Estimates, from a fitted model

# ML-estimated heat of formation [eV per atom]; ML-estimated T_m [K]; ML-estimated highest optical phonon frequency [cm⁻¹]; ML-estimated Young's modulus [GPa]; ML-estimated hardness [GPa]
LaGa₂Co = -0.56 1299 251 93 4.60
YSi1.336Pb0.334 = -0.70 1553 363 112 4.48
Tb₃Al₄Pd₄ = -0.91 1512 307 114 5.9
orthorhombic CaZr₄N₆ (Cmcm, orthorhombic) = -1.78 2397 723 292 17.6
rhombohedral CsTaO₃ (R-3c, rhombohedral) = -2.86 1728 674 123 5.8
CdBr = -0.80 699 184 23.7 0.413
RbCdHBr₂O₄ = -0.89 652 1619 27.9 1.09
AuSb = -0.05 720 141 52 1.45